Output of a DFT surrogate for possibly hypothetical materials (not first-principles results)

With ML-r2SCAN, we obtain for MnPdPtIr in P4mm a B of 216 GPa.

Calculations on a neutral copper vacancy defect (VCu) in CuBe$_{2}$InTe$_{4}$ in I$\bar{4}$2m (Cu-rich chemical potentials) with ML-r²SCAN+rVV10 yield a defect formation energy without geometry optimisation of 0.58 eV.

With ML-r²SCAN+rVV10, we obtain for Rb$_{2}$UO$_{2}$Cl$_{4}$ in C2/m an estimated min. direct gap (incl. SOC) of 2.20 eV.

With ML-r2SCAN, we obtain for calcium pentafluoroaluminate in C2/c a Fröhlich electron-phonon coupling parameter for holes of 13.8.